Calculated results with some random noise added

approximate HSE06 predicts that a V_Al center in theta-aluminium oxide has a double acceptor level (−1/−2) above Ev of 1.65 eV.

approximate HSE06 gives O on N's site next to interstitial O in β-Si3N4 (P63/m) an acceptor level (0/−1) above Ev of 2.11 eV.

approximate HSE06 predicts that As on N's site next to S on N's site in wurtzite GaN (P63mc) has a double donor level (+2/+1) above Ev of 0.6 eV.

approximate HSE06 predicts that the (Zn_Ga–Fe_Ga) defect complex in monoclinic gallia has an acceptor level (0/−1) above Ev of 1.34 eV.

approximate HSE06 predicts that Ca on La's site next to a vacancy of Al in rhombohedral LaAlO3 (R-3c) (remark: the host may rearrange around Ca_La–v_Al(+1); a lower state of Ca_La–v_Al(+1) may be missing; the host may rearrange around Ca_La–v_Al(0)) has a donor level (+1/0) above Ev of 0.65 eV.

approximate HSE06 predicts that the (K_i–C_O) defect complex in α-quartz silicon dioxide (remark: C_O–K_i(+2) may not be converged) has a double donor level (+2/+1) above Ev of 1.89 eV.

approximate HSE06 predicts that Al on Sn's site next to N on O's site in rutile SnO2 (P42/mnm) (remark: Al_Sn–N_O(+3) has rearranged away from the named sites) has a transition level (+3/−1) above Ev of 1.56 eV.

approximate HSE06 gives the (W_Hf–Sr_Hf) defect complex in ordered Hf0.5Zr0.5O2 (Pc) (atomically ordered alloy) a double acceptor level (−1/−2) above Ev of 3.79 eV.

approximate HSE06 gives Sn on Hf's site next to Ta on Hf's site in monoclinic HfO2 (P21/c) (remark: some electrons of Sn_Hf–Ta_Hf(-2) may be the host's own; some electrons of Sn_Hf–Ta_Hf(-3) may be the host's own) a triple acceptor level (−2/−3) above Ev of 5.71 eV.

approximate HSE06 predicts that the (Si_C–S_C) defect complex in 4H-silicon carbide has a donor level (+1/0) above Ev of 2.58 eV.

approximate HSE06 predicts that the (O_P–N_P) defect complex in gallium(III) phosphide has a donor level (+1/0) above Ev of 1.23 eV.

approximate HSE06 gives a Zn_Al center in aluminum nitride an acceptor level (0/−1) above Ev of 1.17 eV.

approximate HSE06 predicts that the (V_O–F_O) defect complex in hafnium orthosilicate (I4_1/amd) has a transition level (+3/+1) above Ev of 2.51 eV.

approximate HSE06 predicts that the (Sn_In–N_O) defect complex in bixbyite indium sesquioxide (remark: N_O–Sn_In(+5) has rearranged away from the named sites; the host may rearrange around N_O–Sn_In(+5); N_O–Sn_In(+5) may not be converged; the host may rearrange around N_O–Sn_In(+3)) has a transition level (+5/+3) above Ev of 0.56 eV.

approximate HSE06 gives the (Ga_Mg–B_Mg) defect complex in magnesia (remark: B_Mg–Ga_Mg(-2) has rearranged away from the named sites; B_Mg–Ga_Mg(-3) has rearranged away from the named sites; the host may rearrange around B_Mg–Ga_Mg(-3); some electrons of B_Mg–Ga_Mg(-3) may be the host's own) a triple acceptor level (−2/−3) above Ev of 6.06 eV.

approximate HSE06 gives the (O_As–Mg_Ga) defect complex in gallium(III) arsenide an acceptor level (0/−1) above Ev of 1.45 eV.